We used a machine-learned model to estimate what the named method would give for every value below; these are not calculations or measurements. Some random noise has been added.

System: In(101)/rhombohedral MoB2-type MoB$_{2}$(10-14) with 1.4e15 atoms/cm² of nitrogen between film and substrate (remark: this method has passed no lab check, and failed one on pairs that react); functional: estimated r2SCAN+rVV10; relaxed interfacial work of separation: 1.5 J m-2.
For reference, the estimated r2SCAN interface segregation energy (lowest-energy interface site minus semiconductor bulk site) for substitutional carbon on the Si site at the Si(111) face beneath a layer of Sb (remark: an idealized interface) is about 0.0 eV.
Modelling the Al$_{3}$Sc(111)-on-rock salt-type HfC(001) interface carrying carbon at 4.7 atoms per nm² (remark: not checked against measurements) with estimated r2SCAN, one finds that the film-substrate work of separation (including relaxation, with the impurity remaining on the surface where it is more stable) is about 2.5 J m-2.
Estimated HSE06 predicts the binding energy (positive if they attract) (between neutral defects) for a defect pair of Cl substituting for Te and an interstitial O atom (Cl_Te–O_i) in zinc-blende cadmium telluride (F-43m, no. 216) to be about 1.07 eV.
This section concerns the interface between Au(111) and delafossite-type PdCoO$_{2}$(01-12) containing 7.0e14 hydrogen atoms per square centimetre (remark: not checked against measurements), whose relaxed interfacial work of separation in estimated r2SCAN is 0.7 J m-2.
The estimated r2SCAN value of the relaxed work of separation (cost per unit area of detaching the film, with the impurity on the more favourable face) for Ag(111) bonded to Ti-terminated 211 MAX-type Ti$_{2}$AlC(0001) with an amount of oxygen equivalent to 0.67 ML in between (remark: not checked against measurements) is 0.77 J m-2.
Estimated r2SCAN predicts the interfacial work of separation (both surfaces relaxed, impurity retained by the one that binds it more strongly) for an interface holding magnesium at 0.50 monolayer coverage between RuAl(110) and rhombohedral oxyfluoride-type YOF(0001) (remark: not checked against measurements) to be 0.8 J m-2.
In the estimated r2SCAN description of the Ag(111)/Hf-terminated aluminium diboride-type HfB$_{2}$(0001) junction incorporating carbon at 3/4 monolayer coverage (remark: not checked against measurements), the interfacial work of separation (both surfaces relaxed, impurity retained by the one that binds it more strongly) is 1.61 J m-2.
For an overlayer of Bi(0001) on bixbyite-type Sc$_{2}$O$_{3}$(110) with 0.88 ML of boron at the buried interface (remark: not checked against measurements), the interfacial work of separation expected from estimated r2SCAN is 0.4 J m-2.
The value we adopt for the estimated HSE06 binding energy of the complex for neutral defects (energy cost of separating the pair) of a vanadium interstitial neighboring a vanadium interstitial in silicon-I is about 1.1 eV.
Estimated binding energy Eb (neutral pair from neutral constituents, positive means attraction) for a boron–zinc defect pair (B_Ge–Zn_i) in zincblende SiGe (modeled as an ordered alloy) (estimated HSE06): 1.6 eV.
With the estimated HSE06 functional, the binding energy (positive if they attract) (between neutral defects) for the complex formed by Sb on the N site and interstitial S in wurtzite AlN (No. 186) works out to 1.3 eV.
